# Properties predicted by machine learning for materials that may not exist

Calculations on the Mg_Co + Co_Mg antisite pair in magnesium cobalt phosphide (MgCo₄P₂) in P4₂/mnm (charge: 0) with ML-r²SCAN+rVV10 yield an energy required to interchange two atoms on nearby lattice sites of 1.83 eV.

With ML-r2SCAN, we obtain for the Ge_Os + Os_Ge antisite pair in OsGe₂Mg₃ in Cmmm (charge: 0) an energy required to interchange two atoms on nearby lattice sites of 1.41 eV.

With ML-r2SCAN, we obtain for the Ge_O + O_Ge antisite pair in Ti₂Ge₃O in Pmma (charge: 0) an energy required to interchange two atoms on nearby lattice sites of 3.44 eV.

With ML-r2SCAN, we obtain for C and H on each other's sites in C4H7N3O in P21/c (charge: 0) an energy required to interchange two atoms on nearby lattice sites of 1.09 eV.

Calculations on the Pt_Sc + Sc_Pt antisite pair in Pt-Sc compound Pt₂Sc₁₁ in I4̄3m (charge: 0) with ML-r2SCAN yield an energy required to interchange two atoms on nearby lattice sites of 1.95 eV.

Calculations on the Zn_Au + Au_Zn antisite pair in Hf-Zn-Au compound Hf₆ZnAu₂ in Immm (charge: 0) with ML-r2SCAN yield an energy required to interchange two atoms on nearby lattice sites of 0.18 eV.

Calculations on the O_Mo + Mo_O antisite pair in MoO₂Cl₂ in Cmc2₁ (charge: 0) with ML-r2SCAN yield an energy required to interchange two atoms on nearby lattice sites of 6.77 eV.

With ML-r²SCAN+rVV10, we obtain for As and P on each other's sites in CuPAs2 in I-42d (charge: 0) an energy required to interchange two atoms on nearby lattice sites of 0.24 eV.

Calculations on the Mn_S + S_Mn antisite pair in zirconium manganese sulfide (Zr₄MnS₅) in C2/m (charge: 0) with ML-r2SCAN yield an energy required to interchange two atoms on nearby lattice sites of 3.78 eV.

Calculations on Ni and Si on each other's sites in Ca2Ni12Si7 in P-6 (charge: 0) with ML-r2SCAN yield an energy required to interchange two atoms on nearby lattice sites of 1.36 eV.

With ML-r²SCAN+rVV10, we obtain for the S_H + H_S antisite pair in C₉H₁₁N₃S₂ in P1̄ (charge: 0) an energy required to interchange two atoms on nearby lattice sites of 1.34 eV.

Calculations on the Ag_Pd + Pd_Ag antisite pair in Pd-Zr-Ag compound Pd₂ZrAg in Fm3̄m (charge: 0) with ML-r2SCAN yield an energy required to interchange two atoms on nearby lattice sites of 0.20 eV.